Formula  Symmetry  Functional  States at Fermi level with spin-orbit coupling [per eV per atom]
LaScCo3CuSb4  P-4m2  ML-r²SCAN  0.406